Estimated by a model fitted to DFT

Calculations on Pm-3m HoTl(110) on Fm-3m Cu(111) with surrogate r²SCAN+rVV10 yield a work of separation of 2.6 J/m².